crystal	space group	theory	remark	result
BaCaPb<sub>2</sub>Br<sub>6</sub>F<sub>6</sub>	Ama2, #40	ML-DFT-r2SCAN	-	bulk modulus 27.7 GPa
LaMnInS3	Pnma	ML-DFT-HSE06	-	predicted band gap 2.00 eV
β-Al<sub>0.75</sub>In<sub>0.5</sub>Ga<sub>0.75</sub>O<sub>3</sub>/β-Ga<sub>2</sub>O<sub>3</sub> heterojunction, pseudomorphic on β-AlIn<sub>0.25</sub>Ga<sub>0.75</sub>O<sub>3</sub>(001)	-	an ML model of a dielectric-dependent hybrid + SOC	this method failed a lab check	hole barrier from the first layer into the second 0.14 eV
ZnGeSb<sub>2</sub>Pb<sub>3</sub>O<sub>11</sub>	Pna2<sub>1</sub>, #33	ML-r2SCAN+rVV10	-	formation energy -1.62 eV/atom